Machine-learning estimates, not calculations

Crystal & Space group & Case & Functional & Result \\
\hline
polar orthorhombic HfO2 & - & W occupying one Hf site and an interstitial Co atom on neighbouring sites & surrogate HSE06 & charge-conserving binding energy for W_Hf(-1) + Co_i(0) → W_Hf–Co_i(-1) 0.89 eV \\
monoclinic ZrO2 & P21/c & nearest-neighbor pair of rhenium substituting for zirconium and substitutional rhenium on the zirconium sublattice & surrogate HSE06 & binding energy (attraction positive) for Re_Zr(+1) + Re_Zr(+2) → Re_Zr–Re_Zr(+3) -0.04 eV \\
wurtzite GaN & - & nearest-neighbour configuration of S on the N sublattice and a single F atom replacing N & ML-HSE06 & pair binding energy (F_N(+2) + S_N(+1) → F_N–S_N(+3)) -0.79 eV \\
α-Al2O3 & - & Fe interstitial and Se on the O sublattice side by side & ML-predicted HSE06 & defect-pair binding energy for Se_O(0) + Fe_i(+2) → Se_O–Fe_i(+2) 0.6 eV \\
silicon & - & S on the Si site next to a Cr atom at an interstitial site & ML-HSE06 & binding energy when E_F lies at the conduction band's bottom 1.4 eV \\
3C-SiC & F-43m & Ga_C-V_C complex & surrogate HSE06 & binding energy of the pair in charge state -1 1.46 eV \\